crystal & symmetry & system & theory & remark & result \\
\hline
Nb14WPt & Cmmm & - & ML-DFT (r2SCAN) & - & −Re(ε)/Im(ε) at a wavelength of 633 nm 0.4 \\
LiPt5Cu3 & P-3m1 & - & ML-DFT (r2SCAN) & - & E_coh (SOC) 4.6 eV atom⁻¹ \\
KBiClF3 & Pbca & 300 K & ML-DFT (r2SCAN) & - & median lifetime of heat-carrying phonons 5 ps \\
ordered Na1.5Li0.5ThSe3 & C2/m & - & ML-r2SCAN + SOC & - & spin-splitting energy ΔE (CB) 0 meV \\
Ti3Au2Ga & P4/mmm & - & ML-DFT (r2SCAN) & - & bulk modulus B 140 GPa \\
CoGe2(110) (Cmce)/HfSiO4(110) (I41/amd) interface & - & - & ML-r2SCAN+rVV10 with HSE06 band edges & this method failed a lab check & φ_Bp 4.9 eV \\
Sc3PbB5 & R-3m & - & ML-DFT (r2SCAN) & - & unscreened free-carrier plasma energy ħω_p 4.3 eV \\
MnCo3Ni7 & Pmmm & - & ML-DFT (r2SCAN) & - & unscreened free-carrier plasma energy ħω_p 6.0 eV \\
ZnIn2Te3Se & P1 & - & ML-r2SCAN+rVV10 and r2SCAN & - & binding energy of the hole polaron 11 meV \\
Cu3Au(111)/rutile-structured TiO2(100) stack & - & - & ML-r2SCAN+rVV10 & this method failed a lab check & wetting angle θ 127 degrees \\
ZrGe3 & Pm-3m & - & ML-DFT (r2SCAN) & - & atomic volume 18 Å³ per atom \\
TaYTl2 & P4/mmm & - & ML-DFT (r2SCAN) & - & imaginary part of the dielectric constant due to interband transitions at 3 eV 15 \\
ZnCoGaTeS3 & C2/m & - & ML-r2SCAN+rVV10 & - & estimated bandgap volume deformation potential α_V 1.1 eV \\
Ni2InBe & Pmma & - & ML-DFT (r2SCAN) & - & unscreened free-carrier plasma energy ħω_p 5.2 eV \\
Na14Ca8Mg9Pd15 & Imm2 & - & ML-DFT (r2SCAN) & - & R(450 nm) 50 % \\
indium monotelluride & R3m & P at the Te position, under the most favorable growth conditions for the defect & ML-r2SCAN+rVV10 with HSE06 band edges & further charges may be stable & charge-state 0 formation energy (E_F at the VB maximum) 1.1 eV \\
magnesium germanium nitride & Pna21 & Si at the Mg position & ML-hybrid DFT (HSE06) & further charges may be stable & (+1/0) charge transition level below the CBM 0.8 eV \\
MgIrON & P4/mmm & - & ML-DFT (r2SCAN) & - & maximum atomic magnetic moment μ_max 0.28 μ_B \\
PdAgNSn2 & P4/nmm & - & ML-DFT (r2SCAN) & - & DOS at the Fermi level (SOC included) 0.28 per eV per atom \\
CoInSeO6 & C2/c & - & ML-r2SCAN+U & - & width of the magnon spectrum 10 meV \\
Sc2Si2Ag3Pt4 & C2/c & - & ML-DFT (r2SCAN) & - & average acoustic velocity 2.2 km/s \\
ZnGe & Fddd & - & ML-DFT (r2SCAN) & - & R(550 nm) 68 % \\
OsIn2 & Fm-3m & - & ML-DFT (r2SCAN) & - & 11 component of the elastic stiffness tensor in Voigt notation 180 GPa \\
BaBi2O2 & I4/mmm & - & ML-r2SCAN+rVV10 & - & 33 component of the elastic stiffness tensor in Voigt notation 76 GPa \\
CaLa2Al9Zn18Ga6 & I41/amd & - & ML-DFT (r2SCAN) & - & lowest Drude plasma frequency 3.1 eV \\
Mg3NbCr6Bi2O18 & P21212 & - & ML-r2SCAN+U shifted to the HSE06 gap & - & RI (long-wavelength limit) 2.2 \\
Ca2Nb2GeO9 & R-3 & - & ML-r2SCAN shifted to the HSE06 gap & - & ideal solar cell efficiency η (thickness L = 0.5 μm, direct absorption) 0 % \\
CaH4N4O4 & C2 & - & ML-DFT (r2SCAN) & - & transverse sound velocity 2.7 km/s \\
KAg2AsBr6 & R3 & - & ML-r2SCAN+rVV10 & - & estimated smallest direct gap 2.5 eV \\
SbAsSe3 & P21/c & - & ML-DFT (r2SCAN) & - & vibrational Helmholtz energy A_vib at 50 K 22 meV/atom \\
Pb3SnCl8 & I4/mmm & - & ML-r2SCAN+rVV10 & - & in-plane (ab) hole effective mass 1.3 m_0 \\
Ba2Ca5EuBi2P4 & C2221 & - & ML-r2SCAN+rVV10 & - & linear pressure coefficient of E_g -19 meV/GPa \\